Machine-learning estimates, not calculations

{"compound": "zinc-blende InP", "system": "P_In-Be_i pair", "method": "estimated HSE06", "remark": "shallow levels aren't counted", "+2/0 charge-state transition energy above the VBM [eV]": 1.17}
{"compound": "ZrO2", "system": "W_int^+1, tetragonal", "method": "ML-estimated HSE06", "migration barrier [eV]": 2.1}